Properties predicted by machine learning (not first-principles results):

Calculations on HfMg6Zr3Ta4Zn2 (P4/mmm) with ML-r2SCAN yield a transverse acoustic velocity of 2.43 km/s. Calculations on Er5Ti15Ni16 (P-43m) with ML-r2SCAN yield a transverse acoustic velocity of 2.44 km/s. Calculations on CaNbVO₆ (P3̄1c) with ML-r2SCAN yield a transverse acoustic velocity of 3.47 km/s. Calculations on La₅Pb₃Cl (P6₃/mcm) with ML-r2SCAN yield a transverse acoustic velocity of 1.98 km/s. Calculations on Ba3HfGaSbSe6 (P-1) with ML-r²SCAN+rVV10 yield a transverse acoustic velocity of 1.97 km/s. With ML-r2SCAN, we obtain for Ba₇SrAg₁₆S₁₆ (R3) a transverse acoustic velocity of 1.76 km/s. With ML-r²SCAN+rVV10, we obtain for La4Te6As17Se7 (C2/m) a transverse acoustic velocity of 1.79 km/s. With ML-r²SCAN+rVV10, we obtain for BaSnCu₂ (C2/m) a transverse acoustic velocity of 1.85 km/s. Calculations on WMnRh₆ (P4/mmm) with ML-r2SCAN yield a transverse acoustic velocity of 3.44 km/s. With ML-r2SCAN, we obtain for La₄V₂Si₄Ni₃Ge₄Pt₃ (P4̄m2) a transverse acoustic velocity of 2.79 km/s. With ML-r²SCAN+rVV10, we obtain for CaInN (P63mc) a transverse acoustic velocity of 2.94 km/s. Calculations on Sc₆AuCu₅ (Cmmm) with ML-r2SCAN yield a transverse acoustic velocity of 2.64 km/s. With ML-r2SCAN, we obtain for Sr₃Ag₄Ge₄ (Immm) a transverse acoustic velocity of 2.17 km/s. With ML-r2SCAN, we obtain for SrCu₂S₃ (Immm) a transverse acoustic velocity of 2.38 km/s. Calculations on Sm2Co(TiO4)2(WO3)2 (P-1) with ML-r²SCAN+U yield a transverse acoustic velocity of 3.01 km/s. With ML-r2SCAN, we obtain for Ca₃ZnO₄ (P6₃mc) a transverse acoustic velocity of 2.82 km/s. Calculations on Zn₆W₅Rh (Immm) with ML-r2SCAN yield a transverse acoustic velocity of 2.43 km/s. Calculations on CsPd₂Si₂ (I4/mmm) with ML-r2SCAN yield a transverse acoustic velocity of 1.80 km/s. With ML-r2SCAN, we obtain for Ni₈Ag (I4/mmm) a transverse acoustic velocity of 3.03 km/s. With ML-r²SCAN+U, we obtain for Pb₂FeO₅ (Cmcm) a transverse acoustic velocity of 2.26 km/s. Calculations on CaAl₂O₄ (Pnma) with ML-r²SCAN+U yield a transverse acoustic velocity of 5.79 km/s. With ML-r2SCAN, we obtain for Mn₂WO₄ (Ama2) a transverse acoustic velocity of 2.54 km/s. Calculations on La₁₂TmMn₄In₅Ru₂ (F4̄3m) with ML-r2SCAN yield a transverse acoustic velocity of 1.81 km/s. Calculations on Ca2MgS4Si3 (P-4m2) with ML-r2SCAN yield a transverse acoustic velocity of 3.49 km/s.